Machine-learning estimates, not calculations

zinc-blende ZnSe, Re-on-Zn substitution adjacent to interstitial H by surrogate HSE06 (remark: shallow levels aren't counted) → E_C − ε(+2/+1) 1.45 eV
monoclinic ZrO2, substitutional Ni on the Zr site with interstitial Zr as its nearest neighbour by ML-estimated HSE06 (remark: shallow levels aren't counted) → distance of the +1/0 level below the conduction band 1.59 eV
monoclinic HfO2, Sn_Hf-C_i pair by ML-HSE06 (remark: shallow levels aren't counted) → energy of the 0/-2 transition below the conduction band bottom 2.11 eV
2H-MoS2, F_S-In_Mo complex by surrogate HSE06 (remark: shallow levels aren't counted) → -1/-2 thermodynamic level below the CBM 0.12 eV
crystalline InGaZnO4, with Ga and Zn ordered in rows, 1NN complex of Ag on the In sublattice with Ti on the In sublattice by ML-estimated HSE06 (remark: shallow levels aren't counted) → transition level below conduction band (+1/0) 2.55 eV
wurtzite GaN (P63mc), B on Ga's site next to interstitial Cu by estimated HSE06 (remark: shallow levels aren't counted) → +2/+1 thermodynamic level below the CBM 2.39 eV
α-quartz SiO2, single Cu interstitial and a vacancy left by a missing Si atom side by side by surrogate HSE06 (remark: shallow levels aren't counted) → energy of the +1/0 transition below the conduction band bottom 5.21 eV
CuAu-I ordered InGaAs2 (P-4m2), nearest-neighbor pair of Sr substituting for In and Mg at an In site, an ordered alloy by estimated HSE06 (remark: shallow levels aren't counted) → transition level below conduction band (0/-1) 0.59 eV